Ca16VSi7O32 (P1) was studied in ML-r²SCAN (remark: without LO-TO splitting), where its highest-frequency Γ mode without LO–TO splitting equals 1012 cm⁻¹.

In₂V₂O₇ (No. 12) was studied in ML-r2SCAN+U (remark: without LO-TO splitting), where its highest-frequency Γ mode without LO–TO splitting equals 839 cm⁻¹.

Ca₃SrNb₂O₉ (No. 176) was studied in ML-r²SCAN (remark: without LO-TO splitting), where its highest-frequency Γ mode without LO–TO splitting equals 829 cm⁻¹.

Within ML-r²SCAN, CaB2O4 (P21/c) (remark: without LO-TO splitting) is found to have a highest-frequency Γ mode without LO–TO splitting of 1210 cm⁻¹.

Within ML-r2SCAN+U, Co2Hg2Mo3P4O19 (Cm) (remark: without LO-TO splitting) is found to have a highest-frequency Γ mode without LO–TO splitting of 1161 cm⁻¹.

Within ML-r²SCAN, Sc9HfAl2 (P4/mmm) (remark: without LO-TO splitting) is found to have a highest-frequency Γ mode without LO–TO splitting of 270 cm⁻¹.

SrSn(AsO₄)₂ (No. 2) was studied in ML-r²SCAN (remark: without LO-TO splitting), where its highest-frequency Γ mode without LO–TO splitting equals 930 cm⁻¹.

BaCd₃Ag₆Bi₂Se₃S₉ (No. 157) was studied in ML-r²SCAN (remark: without LO-TO splitting), where its highest-frequency Γ mode without LO–TO splitting equals 303 cm⁻¹.

NaLiTaNbW2O12 (P-421m) was studied in ML-r²SCAN (remark: without LO-TO splitting), where its highest-frequency Γ mode without LO–TO splitting equals 990 cm⁻¹.

Na3VO4 (P63mc) was studied in ML-r²SCAN (remark: without LO-TO splitting), where its highest-frequency Γ mode without LO–TO splitting equals 879 cm⁻¹.

Sr₂LaScO₅ (No. 1) was studied in ML-r²SCAN (remark: without LO-TO splitting), where its highest-frequency Γ mode without LO–TO splitting equals 636 cm⁻¹.

Within ML-r²SCAN, PbY₂ZrO₆ (No. 5) (remark: without LO-TO splitting) is found to have a highest-frequency Γ mode without LO–TO splitting of 638 cm⁻¹.

lithium tellurite (No. 14) was studied in ML-r²SCAN (remark: without LO-TO splitting), where its highest-frequency Γ mode without LO–TO splitting equals 777 cm⁻¹.

Within ML-r2SCAN+rVV10, Sc₂VTe₄ (No. 8) (remark: without LO-TO splitting) is found to have a highest-frequency Γ mode without LO–TO splitting of 259 cm⁻¹.

Within ML-r²SCAN, Lu₄Ta₁₁ReO₃₆ (No. 1) (remark: without LO-TO splitting) is found to have a highest-frequency Γ mode without LO–TO splitting of 935 cm⁻¹.

Within ML-r²SCAN, silver bismuth tungstate (No. 82) (remark: without LO-TO splitting) is found to have a highest-frequency Γ mode without LO–TO splitting of 915 cm⁻¹.

Sr₄Li₃Co₅P₄W₂O₂₈ (No. 2) was studied in ML-r2SCAN+U (remark: without LO-TO splitting), where its highest-frequency Γ mode without LO–TO splitting equals 1097 cm⁻¹.

Within ML-r²SCAN, Cs₃PuO₄(OH)₂·3H₂O (No. 15) (remark: without LO-TO splitting) is found to have a highest-frequency Γ mode without LO–TO splitting of 3699 cm⁻¹.

Within ML-r2SCAN+U, Ga2NiMnO6 (P21/c) (remark: without LO-TO splitting) is found to have a highest-frequency Γ mode without LO–TO splitting of 722 cm⁻¹.

Within ML-r²SCAN, ZrGe₃O₈ (No. 9) (remark: without LO-TO splitting) is found to have a highest-frequency Γ mode without LO–TO splitting of 927 cm⁻¹.

Within ML-r2SCAN+U, CdCa3O7 (R-3) (remark: without LO-TO splitting) is found to have a highest-frequency Γ mode without LO–TO splitting of 886 cm⁻¹.

Within ML-r²SCAN, In₂Si₂Ge₃IrO (No. 156) (remark: without LO-TO splitting) is found to have a highest-frequency Γ mode without LO–TO splitting of 562 cm⁻¹.

Na2Cu2B12O21 (C2/c) was studied in ML-PBE0 (remark: without LO-TO splitting), where its highest-frequency Γ mode without LO–TO splitting equals 1585 cm⁻¹.

BaGeB2Te6 (C222) was studied in ML-r²SCAN (remark: without LO-TO splitting), where its highest-frequency Γ mode without LO–TO splitting equals 578 cm⁻¹.